Compound & Space group & Case & Method & Remark & Result \\
\hline
single-layer WS2/Ti2CCl2 & - & - & ML-r2SCAN+rVV10 with HSE06 band edges & this method failed a lab check & electron injection barrier 0.9 eV \\
Sc3FeSn3 & C2/m, monoclinic & iron vacancy hopping, path: the easiest & ML-r2SCAN on a learned potential's paths & - & diffusion energy barrier 1.3 eV \\
Tl2Sr(TeO3)2 & R-3m, rhombohedral & - & ML-r²SCAN & - & E_f -1.4 eV/atom \\
rhodium containing dissolved indium at 900 kelvin & - & - & ML-r²SCAN & - & intergranular segregation free energy -0.5 eV \\
Y3Cu3Ga8 & Immm, orthorhombic & - & ML-r²SCAN & - & predicted VBM–CBM gap 0.0 eV \\
HfGa2S4 & P4/nnc & S migration by the vacancy mechanism, charge: -2, path: the easiest & ML-r2SCAN on a learned potential's paths & - & diffusion energy barrier 1.2 eV \\
Cd2Fe2O7 & Fd-3m, cubic & (111) surface plane & ML-r²SCAN & - & E_ads(S) from r2SCAN -0.5 eV \\
C7H8Cl3N & P21/c, monoclinic & - & ML-r2SCAN+rVV10 & - & predicted VBM–CBM gap 3.3 eV \\
LiNi2Co & Cmmm, orthorhombic & - & ML-r²SCAN & - & predicted VBM–CBM gap 0.0 eV \\
CuAu-type NbIr & - & - & ML-PBEsol+SOC & - & electron-phonon resistivity at 300 K 13 μΩ-cm \\
Al2SbAs & I-42d, tetragonal & holmium dopant on an aluminum site, in the growth that favours it most & ML-r2SCAN+rVV10 with HSE06 band edges & further charges may be stable & defect formation energy at mid-gap 2.1 eV \\
Sr2Cu3Ge5 & Ibam, orthorhombic & - & ML-r²SCAN & - & predicted VBM–CBM gap 0.0 eV \\
a-Al0.64As0.36 & - & - & ML-r2SCAN with HSE06's shift & a learned potential made the glass; this method failed a lab check & predicted Tauc gap 2.0 eV \\
La5Zn2Cu3Te5 & Aea2, orthorhombic & - & ML-r²SCAN & - & predicted VBM–CBM gap 0.0 eV \\
RhSe & P63/mmc, hexagonal & (0001) surface plane & ML-r²SCAN & - & surface energy 0.7 J/m² \\
tetragonal VNi3(001)/tetragonal ZnSb2O6(100) & - & - & ML-r2SCAN+rVV10 with HSE06 band edges & this method failed a lab check & electron injection barrier -0.5 eV \\